Surrogate-model predictions for possibly hypothetical materials (not simulated directly).

Calculations on amorphous Hf76Ca24 oxide with ML-r2SCAN with HSE06's shift (remark: a learned potential made the glass; this method failed a lab check) yield an estimated band gap energy by the Tauc method of 5.57 eV.